| crystal | space group | case | functional | remark | result |
|---|---|---|---|---|---|
| a-CaTe$_2$/1L-MoS$_2$ heterojunction | - | - | ML-r2SCAN with hybrid band edges | a learned potential made the glass; this method failed a lab check | conduction-edge offset (CaTe$_2$ relative to MoS$_2$) 1.64 eV |
| tin | I4$_1$/amd | S as a dilute alloying solute | ML-r2SCAN | - | solution energy relative to the elemental solute 0.02 eV |
| LaNa$_3$P$_2$(0001) surface | P$\bar{3}$m1 | - | ML-r2SCAN | - | valence band maximum below the vacuum level 2.51 eV |
| FeTa$_2$(001) surface | I4/mmm | - | ML-r2SCAN | - | work function φ 4.12 eV |
| Sr4AsI5 | C2/m | - | ML-r2SCAN+rVV10 | - | hole effective mass 1.21 m0 |
| crystalline Zr3WN4 on amorphous HfO2 | - | - | ML-r2SCAN | a learned potential made the glass; this method failed a lab check | gate electrode EWF 3.95 eV |
| Y/InAlAs$_2$(110) interface | - | - | ML-r2SCAN | - | interface energy per unit area -3.09 J/m² |
| SrGeAs$_2$O$_8$(11$\bar{2}$) surface | C2/m | from the bulk band edges | ML-HSE06 | - | valence band maximum below the vacuum level 9.07 eV |
| Ca2La2HfTi3O10N2 | P1 | (1-11) surface | ML-r2SCAN | - | surface energy 1.35 J/m² |
| GaSe(0001) (P6$_3$/mmc) covered by orthorhombic YSi(010) | - | - | ML-r2SCAN+rVV10 with HSE06 band edges | this method failed a lab check | electron barrier height 0.37 eV |
| RhPd2As6 | Pbca | - | ML-r2SCAN | - | formation energy -0.41 eV per atom |
| Na$_3$Ho$_2$B$_3$O$_9$ | R3 | - | ML-r2SCAN | - | ε$_∞$ 2.80 |